Predictions of a model fitted to DFT for known or invented materials (not simulated directly)

According to ML-r²SCAN, alpha-gadolinium metaborate has a hole mass of 2.95 m_e.
According to ML-r2SCAN+rVV10, Ac$_2$TeSe$_2$ [P-3m1, No. 164] has a hole mass of 0.76 m_e.
According to ML-r²SCAN, ZnTiSiO5 [C2/c] has a hole mass of 2.66 m_e.
According to ML-r2SCAN+rVV10, KAlSiAs$_2$ [P6$_3$mc, No. 186] has a hole mass of 0.46 m_e.
At the ML-r2SCAN+rVV10 level, C$_{18}$H$_{14}$CuN$_8$Mg$_8$S$_2$ [P-1, No. 2] shows a hole mass of 10.5 m_e.
According to ML-r2SCAN+rVV10, Tl$_6$BrCl$_5$ [C2/m, No. 12] has a hole mass of 0.48 m_e.
According to ML-r2SCAN+rVV10, Rb2RuF2Cl4 [I4/mmm] has a hole mass of 4.2 m_e.
According to ML-r2SCAN, averaged at 300 K, over all directions, HfBeGe$_4$O$_{11}$ [I-42m, No. 121] has a mean hole mass of 3.7 mₑ.
At the ML-r²SCAN level, Ag$_3$SbBr$_2$F$_6$ [C2/m, No. 12] shows a hole mass of 1.82 m_e.
At the ML-r2SCAN+rVV10 level, Zn$_8$Cd$_4$CuTe$_6$H$_{12}$ [P-1, No. 2] shows a hole mass of 1.03 m_e.
At the ML-r2SCAN+rVV10 level, Ge3As2PO9F3 [P-1] shows a hole mass of 3.6 m_e.
At the ML-r²SCAN level, NaPa$_2$NbO$_8$ [F222, No. 22] shows a hole mass of 2.11 m_e.
According to ML-r2SCAN+rVV10, Tl(NH$_3$)$_2$Br [C2/c, No. 15] has a hole mass of 1.97 m_e.
According to ML-r2SCAN+U, Fr$_3$Cs$_2$Tl$_2$Co$_5$Cl$_{17}$ [C2/m, No. 12] has a hole mass of 9.7 m_e.
According to ML-r2SCAN+rVV10, Y$_6$ReRhBr$_4$O$_{10}$ [Pc, No. 7] has a hole mass of 5.5 m_e.
At the ML-r²SCAN level, AgSeO4 [P21/c] shows a hole mass of 3.8 m_e.
According to ML-r2SCAN+rVV10, Cs$_2$SeS$_2$ [Cmc2$_1$, No. 36] has a hole mass of 3.9 m_e.
According to ML-r2SCAN+rVV10, Li$_2$GaAl$_3$O$_4$N$_2$ [Pmc2$_1$, No. 26] has a hole mass of 2.57 m_e.
At the ML-r2SCAN+rVV10 level, C$_8$H$_8$Ba$_4$Sn [P-1, No. 2] shows a hole mass of 1.32 m_e.
At the ML-HSE06 with spin-orbit coupling where it matters, averaged at 300 K, over all directions level, HgCa$_2$Te$_3$ [Imm2, No. 44] shows a mean hole mass in HSE06 of 0.79 mₑ.
According to ML-r2SCAN+rVV10, InAsSe$_3$ [Pmn2$_1$, No. 31] has a hole mass of 0.80 m_e.
According to ML-r2SCAN+rVV10, B$_3$Br$_4$Cl$_2$ [Cmc2$_1$, No. 36] has a hole mass of 5.5 m_e.
According to ML-r2SCAN+rVV10, Th(NO$_3$)$_2$(OH)$_2$·2H$_2$O [C2/c, No. 15] has a hole mass of 19.2 m_e.
According to ML-r2SCAN+U, ErMn$_7$Ge$_3$O$_{15}$ [Ibam, No. 72] has a hole mass of 7.3 m_e.
According to ML-r2SCAN+rVV10, Rb$_3$Y$_2$ScSe$_6$ [P1, No. 1] has a hole mass of 0.75 m_e.
At the ML-r²SCAN level, Ca$_6$HfO$_8$ [Fm-3m, No. 225] shows a hole mass of 2.95 m_e.
At the ML-r2SCAN+U level, LiMgVO$_4$ [Imma, No. 74] shows a hole mass of 2.99 m_e.
At the ML-r2SCAN+U+rVV10 level, Rb$_2$Mo$_3$Rh$_9$Br$_{26}$ [R3m, No. 160] shows a hole mass of 7.5 m_e.
At the ML-r2SCAN+rVV10 level, KCsAgP [P21/m] shows a hole mass of 2.86 m_e.
According to ML-r2SCAN+rVV10, CsAlPo$_2$ [I4/mcm, No. 140] has a hole mass of 0.77 m_e.
At the ML-r²SCAN level, EuScSi$_2$O$_7$ [C2, No. 5] shows a hole mass of 6.1 m_e.
At the ML-r2SCAN+rVV10 level, C$_6$H$_{12}$PN$_3$S [R3m, No. 160] shows a hole mass of 5.5 m_e.